{"formula": "CaAg7Al5", "sg": "Imm2", "xc": "ML-r2SCAN+rVV10", "heat of formation [eV atom⁻¹]": -0.17}
{"formula": "Al1 B4 Hf1", "sg": "P6/mmm", "xc": "ML-r²SCAN", "heat of formation [eV atom⁻¹]": -0.49}
{"formula": "Hf2ZrCu4Si4", "sg": "Immm", "xc": "ML-r²SCAN", "heat of formation [eV atom⁻¹]": -0.56}
{"formula": "KGaS2 (potassium gallium disulfide)", "sg": "C2/c", "xc": "ML-r2SCAN+rVV10", "heat of formation [eV atom⁻¹]": -1.23}